Rough figures, taken from calculations and perturbed at random

- monoclinic HfO2 (P21/c), La-on-Hf substitution next to substitutional C on the O site: approximate HSE06 complex binding energy for total charge -3 -0.95 eV